At the ML-r2SCAN+rVV10 with HSE06 band edges level, a hexagonal Nd(0001)/orthorhombic AlInN2(010) [wurtzite (10-10)] Schottky contact (remark: this method failed a lab check; 4f levels left out) shows a Schottky barrier height for electrons of 0.5 eV.
At the ML-DFT-HSE06 level, a (110)-oriented surface of RbKO (I4/mmm) (from the bulk band edges) shows an ionization potential of 2.7 eV.
At the ML-DFT-r2SCAN level, IrZn on top of a-HfO2 (remark: a learned potential made the glass) shows an unrelaxed work of separation of 1.5 J/m^2.
According to ML-r2SCAN+rVV10, cubic Mg3P2(100) covered by tetragonal MoSi2(110) (remark: this method failed a lab check) has a work of separation per unit area of 1.4 J/m^2.
According to ML-DFT-HSE06, Na3Sr2PaO6 (C2/m) has a predicted band gap of 5.4 eV.
According to ML-DFT-r2SCAN, a (301)-oriented surface of Sc12CoNi7Au (Im-3) has a WF of 3.4 eV.
At the ML-DFT-r2SCAN level, a (231)-oriented surface of Ba5Bi2O2 (Ima2) (from the bulk band edges) shows an ionization potential of 2.5 eV.
According to ML-DFT-r2SCAN, Mg3Pt on amorphous Al2O3 with 2 O/nm² between them (remark: a learned potential made the glass; this method failed a lab check) has an effective work function of 3.5 eV.
At the ML-r2SCAN+rVV10 with HSE06 band edges level, an α-NaFeO2-type KBiS2(10-14)/cubic LaP(100) junction shows a valence band lineup (KBiS2 measured from LaP) of -1.4 eV.
According to ML-r2SCAN+rVV10, cubic InP(111)B covered by cubic TiN(100), lattice match 2 (remark: this method failed a lab check) has a work of separation per unit area of 1.2 J/m^2.
According to ML-DFT-HSE06, N replacing O in Rb2Bi2(SeO3)3F2 (Cm) (remark: further charges may be stable) has a (+1/0) thermodynamic transition level above the valence band edge of 0.8 eV.
According to ML-DFT-HSE06, Sr8Co3Ru8 (C2/m) has a predicted band gap of 0.0 eV.